Rough figures, taken from calculations and perturbed at random

A complex of one Y atom in place of a host Zr atom and Ga occupying one Zr site at nearest-neighbour separation in monoclinic ZrO2 was studied in approximate HSE06 (remark: the host may rearrange around Ga_Zr–Y_Zr(0)), where its transition level above valence band (0/-2) equals 1.78 eV. The F_O substitutional defect directly beside one Ti atom in place of a host Al atom in α-Al2O3 was studied in approximate HSE06, where its ε(0/-2) referenced to the valence band edge equals 7.61 eV. Within approximate HSE06, Nb substituting for Hf in the first coordination shell of the Sc-on-Hf substitution in monoclinic HfO2 is found to have a binding energy for Nb_Hf(-1) + Sc_Hf(-1) → Nb_Hf–Sc_Hf(-2) of 0.16 eV. Within approximate HSE06, a vacant La site as a nearest neighbour of a single Mg atom replacing Al in rhombohedral LaAlO3 is found to have a pair binding energy (Mg_Al(-1) + v_La(-3) → Mg_Al–v_La(-4)) of -0.36 eV. Within approximate HSE06, the +1 state of interstitial F atoms in Ga2O3 (β-phase) (remark: The lowest form's or the saddle's largest moves, in the smaller cell and then in HSE06, add up to over 0.8 Å, so HSE06's value is less sure; At the highest saddle the closed shell isn't the lowest electronic state) is found to have a diffusion barrier (along [0 1 0]) of 2.15 eV. Within approximate HSE06, a complex of substitutional N on the O sublattice and Si at an Y site in bixbyite Y2O3 is found to have a location of ε(0/-2) above the valence band edge of 4.57 eV. The Al_Zn-F_O pair in crystalline InGaZnO4, with Ga and Zn ordered in rows was studied in approximate HSE06, where its binding energy with pair and constituents neutral equals -0.15 eV. Si interstitial, q = +4 in La2O3 in P-3m1 (hexagonal) was studied in approximate HSE06 (remark: The lowest form's or the saddle's largest moves, in the smaller cell and then in HSE06, add up to over 0.8 Å, so HSE06's value is less sure), where its migration enthalpy (within the (0 0 1) plane) equals 2.55 eV. Within approximate HSE06, a complex of a single Sn atom replacing C and a single O atom replacing C at nearest-neighbour separation in diamond is found to have a binding energy for O_C(+1) + Sn_C(0) → O_C–Sn_C(+1) of 2.7 eV. Within approximate r2SCAN, interstitially diffusing C, q = +4 in SrTiO3 in I4/mcm (tetragonal) is found to have a migration enthalpy (in all three dimensions) of 1.83 eV. Within approximate r2SCAN, H_int carrying total charge -1 in GaSb in F-43m (zinc-blende) is found to have a migration barrier (in all three dimensions) of 0.75 eV. One P atom in place of a host Si atom and B substituting for C side by side in 3C-SiC was studied in approximate HSE06, where its position of the +1/0 level above the VBM equals 0.43 eV. Within approximate r2SCAN, In hopping via vacancies in Sc2O3 in Ia-3 (bixbyite, on Sc's site, paired with a vacancy of Sc, charge -3) is found to have a migration barrier (in all three dimensions) of 2.47 eV. Cr in interstitial configuration in charge state +3 in Hf0.5Zr0.5O2 in hafnia's polar orthorhombic form, with Hf and Zr in alternate (001) planes (unpaired electrons: 3) was studied in approximate r2SCAN, where its activation energy for migration (along [1 0 0]) equals 3.6 eV. Within approximate HSE06, the first-neighbour pair formed by the Sn-on-In substitution and a single S atom replacing P in zinc-blende InP is found to have a transition level above valence band (+2/0) of 1.24 eV. Within approximate HSE06, one C atom in place of a host Si atom adjacent to Zr at a site normally held by Si in alpha-quartz SiO2 is found to have a stabilization energy of the pair in C_Si(0) + Zr_Si(0) → C_Si–Zr_Si(0) of 0.71 eV. The C_Si-H_i pair in Si-I was studied in approximate HSE06, where its binding energy (positive if they attract) (C_Si(0) + H_i(-1) → C_Si–H_i(-1)) equals 0.42 eV. The Si-on-N substitution next to the C-on-N substitution in beta-Si3N4 was studied in approximate HSE06 (remark: the host may rearrange around C_N–Si_N(+4); C_N–Si_N(+4) may not be converged), where its binding energy for E_F pinned at the valence band's top equals 0.8 eV. Within approximate HSE06, Be on the B sublattice with an empty B lattice site as its nearest neighbour in bulk hexagonal BN (remark: Be_B–v_B(-3) may not be converged; Be_B–v_B(-4) may not be converged; Be_B–v_B can rearrange into a lower defect) is found to have a thermodynamic -3/-4 level above the valence band of 5.6 eV. Within approximate r2SCAN, the +1 state of interstitially diffusing Br in bulk 2H-WSe2 is found to have a kinetic barrier to long-range diffusion (within the (0 0 1) plane) of 0.42 eV. Na on the Ca sublattice adjacent to O occupying one F site in CaF2 in Fm-3m was studied in approximate HSE06, where its pair binding energy (Na_Ca(-1) + O_F(0) → Na_Ca–O_F(-1)) equals 0.38 eV. Within approximate r2SCAN, interstitial Sb atoms in the +3 charge state in CdTe (zinc-blende) is found to have a migration energy (in all three dimensions) of 0.34 eV. Interstitial Sb in charge state +1 in BAs (zinc-blende) was studied in approximate r2SCAN, where its hopping barrier for long-range diffusion (in all three dimensions) equals 3.4 eV. Cd substituting for Ga as a nearest neighbour of a single Si atom replacing Ga in wurtzite GaN was studied in approximate HSE06, where its distance of the +1/0 level below the conduction band equals 3.1 eV.